Task: estimate the ML-r2SCAN meta-GGA result for AsCoTa (P-62m).
Answer: estimated bandgap energy 0.00 eV

Task: estimate the ML-r2SCAN meta-GGA result for GaNa8Pd (Cmcm).
Answer: estimated bandgap energy 0.00 eV

Q: What does ML-r2SCAN meta-GGA give for Pd13Sb2Y6Zn7 (P-3m1)?
A: The estimated bandgap energy is 0.00 eV.

Task: estimate the ML-r2SCAN meta-GGA result for InO9Ta3 (C2/c).
Answer: estimated bandgap energy 4.25 eV